Machine-learning estimates, not calculations

compound; functional; remark; work of separation [J m⁻²]
cubic lead titanate (110)/ScPtSb(110) interface; estimated r2SCAN+rVV10; -; 1.46
barium molybdate (001)/trigonal praseodymium(III) oxide (0001) interface; estimated r2SCAN+rVV10; -; 0.95
platinum silicide (100)/Cu₂CdSnTe₄(101) interface; estimated r2SCAN+rVV10; this method failed a lab check: work of separation; 1.42
TbZn(100)/NbAu₂(112̄0) interface; estimated r2SCAN+rVV10; -; 3.54
tantalum nitride (101̄0) [P6̄m2]/copper aluminum ditelluride (110) interface; estimated r2SCAN+rVV10; this method failed a lab check: work of separation; 0.68
P63/mmc Tc(10-10) on P4/mmm CoPt(100); estimated r2SCAN+rVV10; -; 4.94
vanadium(100)/strontium pyroniobate (010) interface; estimated r2SCAN+rVV10; this method failed a lab check: work of separation; 2.08
silicon carbide (100) [F4̄3m]/bismuth oxychloride (001) interface; estimated r2SCAN+rVV10; -; 0.71
P-3m1 CaMg2N2(10-11) on R-3m NaLuS2(10-14); estimated r2SCAN+rVV10; -; 0.73
barium germanate (001)/platinum tetrafluoride (100) interface; estimated r2SCAN+rVV10; -; 1.05
Fm-3m Cu(100) on I4/mmm Sm2O2Te(103); estimated r2SCAN+rVV10; this method failed a lab check: work of separation; 1.26
platinum(110)/tetrairon nitride (110) interface; estimated r2SCAN+rVV10; -; 6.47
palladium(111)/dimolybdenum nitride (101) interface; estimated r2SCAN+rVV10; -; 4.76
Pnma ZrGe(110) on Fm-3m BaO(100); estimated r2SCAN+rVV10; this method failed a lab check: work of separation; 1.18
AgMg(110) coating on aluminum fluoride (112̄0); estimated r2SCAN+rVV10; this method failed a lab check: a work of adhesion's change between two substrates; 0.46
Fd-3m Lu2Ti2O7(110) on P-4m2 AlInP2(100) [zincblende (110)]; estimated r2SCAN+rVV10; -; 0.93
C2/m SrBi2O4(100) on R-3m KTbS2(10-14); estimated r2SCAN+rVV10; -; 0.32
cadmium tin arsenide (100)/copper gallium oxide (011̄2) interface; estimated r2SCAN+rVV10; -; 0.55
Pb(001) on CaZrO3(001) (orthorhombic perovskite structure); estimated r2SCAN+rVV10; this method failed a lab check: a work of adhesion's change between two substrates; 0.45
BaPd(010)/PdCoO₂(011̄2) interface; estimated r2SCAN+rVV10; -; 1.51
hexagonal yttrium disilicide (101̄1)/tungsten diboride (0001) interface; estimated r2SCAN+rVV10; -; 3.9
Fm-3m Rh(100) on Fm-3m Ir(111); estimated r2SCAN+rVV10; -; 5.25
cobalt monogermanide (100)/AlGaN₂(100) [wurtzite (11-20)] interface; estimated r2SCAN+rVV10; this method failed a lab check: work of separation; 1.83
nickel antimonide (101̄1)/iron disulfide (100) interface; estimated r2SCAN+rVV10; this method failed a lab check: work of separation; 1.54